| Formula | Symmetry | Case | Method | Remark | Result |
|---|---|---|---|---|---|
| Ba5Sr2CuPt10 | P3m1 | - | ML-r2SCAN | - | plasma frequency 2.53 eV |
| tetragonal Mg5Nb5Ga2CoAu2 | I4/mcm | - | ML-r2SCAN | - | predicted electronic band gap 0.00 eV |
| monoclinic Ba3Sr3TaIn6Pd14 | Cm | - | ML-r2SCAN | - | plasma frequency 2.93 eV |
| monoclinic HfTaSi3As | P21/m | - | ML-r2SCAN | - | plasma frequency 2.77 eV |
| Fd-3m C(100) on F-43m SiC(110) | - | - | ML-r²SCAN+rVV10 with HSE06 band edges | - | hole barrier from C into SiC 0.70 eV |
| hexagonal carbon | P63/mmc | dilute-limit Al incorporation | ML-r²SCAN+rVV10 | - | E_sol relative to the pure solute element 6.03 eV |
| amorphous Zr69Co31 oxynitride with 24% N | - | - | ML-r2SCAN | a learned potential made the glass | DC dielectric constant 24.1 |
| orthorhombic InGaN2(110) [wurtzite (10-10)]/hexagonal NbB2(0001) interface | - | - | ML-r²SCAN+rVV10 | this method failed a lab check | work of separation (WoS) 3.70 J m⁻² |
| hexagonal Ca2MgBe6Al3P9(11-20) | P63 | - | ML-r2SCAN | - | surface energy per unit area 0.88 J m⁻² |
| monoclinic NiFe7In16O32 | C2 | - | ML-r²SCAN+U | - | shear modulus of elasticity 54 GPa |
| Lu2WBi | P63/mmc | - | ML-r2SCAN | - | predicted electronic band gap 0.00 eV |
| cubic Zr8Ti21Ge3Sb24N5 | Fm-3m | - | ML-r2SCAN | - | plasma frequency 1.72 eV |
| amorphous Se53Si2Te45 | - | - | ML-r²SCAN+rVV10 | a learned potential made the glass | formation energy relative to the pure elements 0.09 eV atom⁻¹ |
| tetragonal PtV2 | I4/m | - | ML-LDA | - | predicted electronic band gap 0.00 eV |
| monoclinic As2SeTe2(100) | P21/c | from the bulk band edges | ML-HSE06 | - | ionization potential (IP) 5.18 eV |
| trigonal AgYS2 | P-3m1 | - | ML-r2SCAN | - | ε_∞ 7.12 |
| tetragonal Ti5Pt2Au | I4/mcm | - | ML-r2SCAN | - | heat of formation -0.67 eV atom⁻¹ |
| orthorhombic NaDyBr2F2 | Pnma | - | ML-r2SCAN | - | ε_∞ 2.97 |
| ML ZrNCl contacted by Rh(111) | - | - | ML-r²SCAN+rVV10 | - | unrelaxed work of adhesion 0.45 J m⁻² |
| aluminium | - | dilute-limit Si incorporation | ML-r2SCAN | - | E_sol relative to the pure solute element 0.66 eV |
| interface between SnP3 and O-terminated diamond(001) | - | - | ML-r²SCAN with HSE06 band edges | this method failed a lab check | Schottky barrier to the conduction band 2.76 eV |
| amorphous C48F16Ir23Si13 (ρ = 2.807 g/cm³) | - | - | ML-r²SCAN+rVV10 | a learned potential made the glass | formation energy relative to the pure elements -0.13 eV atom⁻¹ |
| hexagonal Ti2AlC(0001)/cubic MgS(100) interface | - | - | ML-r²SCAN+rVV10 | this method failed a lab check | work of separation (WoS) 1.78 J m⁻² |
| interface between LaGa2 and AlGaAs2(110) | - | - | ML-r²SCAN with HSE06 band edges | this method failed a lab check | Schottky barrier to the conduction band 0.82 eV |